# Estimates from a network trained on simulations for real and hypothetical materials

Formula, Space group, System, Theory, Remark, Result
SrLa4Sn3O13, P-3, (0001) surface, ML-r2SCAN, -, ionisation energy 5.02 eV
Ge/In0.3125Al0.1875Ga0.5P heterojunction grown on Si0.5Ge0.5(110), -, -, ML-HSE06 with spin–orbit coupling, this method failed a lab check, valence-band offset (Ge minus In0.3125Al0.1875Ga0.5P) 1.21 eV
La2BiH3, C2/m, -, ML-r2SCAN, -, electron effective mass 0.54 m₀
CsHfReN4, Pna2_1, (100) face, ML-r²SCAN+rVV10, -, ionisation energy 4.59 eV